Approximate values from a learned model for materials that may not exist (not simulated directly):

Formula & Theory & Remark & Young's modulus [GPa] \\
\hline
amorphous Zr89Nb11 & ML-r²SCAN & a learned potential made the glass; the modulus is about 15% above a fully relaxed glass's & 63 \\